Estimated by a model fitted to DFT

formula & symmetry & case & functional & result \\
\hline
AlN & - & carbon–magnesium defect pair (C$_{i}$–Mg$_{Al}$) & ML-estimated HSE06 & pairing energy (energy released on pairing) for (Mg$_{Al}$-C$_{i}$)$^{+}$ formed from Mg$_{Al}^{-}$ + C$_{i}^{2+}$ 1.63 eV \\
Ge & - & nickel–platinum defect pair (Ni$_{i}$–Pt$_{Ge}$) & ML-estimated HSE06 & pairing energy (energy released on pairing) for neutral defects 0.48 eV \\
GaN & - & germanium–calcium defect pair (Ge$_{Ga}$–Ca$_{Ga}$) & ML-predicted HSE06 & pairing energy (energy released on pairing) for (Ca$_{Ga}$-Ge$_{Ga}$)$^{0}$ formed from Ca$_{Ga}^{-}$ + Ge$_{Ga}^{+}$ 0.56 eV \\
rutile SnO2 & P42/mnm & Cu on Sn's site next to Zr on Sn's site & ML-predicted HSE06 & pairing energy (energy released on pairing) for E$_F$ at midgap 0.52 eV \\
InGaZnO$_4$ & P2/m & beryllium–arsenic defect pair (Be$_{Zn}$–As$_{Zn}$), compositionally ordered alloy & surrogate HSE06 & pairing energy (energy released on pairing) for (As$_{Zn}$-Be$_{Zn}$)$^{+}$ formed from As$_{Zn}^{+}$ + Be$_{Zn}^{0}$ 0.19 eV \\
GaSb & - & oxygen–zinc defect pair (O$_{i}$–Zn$_{Ga}$) & ML-estimated HSE06 & pairing energy (energy released on pairing) for E$_F$ at the VBM 0.02 eV \\
monoclinic ZrO2 & P21/c & interstitial F next to interstitial vanadium (V, which isn't a vacancy) & ML-estimated HSE06 & pairing energy (energy released on pairing) for (F$_{i}$-vanadium$_{i}$)$^{2+}$ formed from F$_{i}^{-}$ + vanadium$_{i}^{3+}$ 1.02 eV \\
GaAs & - & magnesium–fluorine defect pair (Mg$_{Ga}$–F$_{As}$) & ML-predicted HSE06 & pairing energy (energy released on pairing) for (F$_{As}$-Mg$_{Ga}$)$^{-}$ formed from F$_{As}^{0}$ + Mg$_{Ga}^{-}$ 1.15 eV \\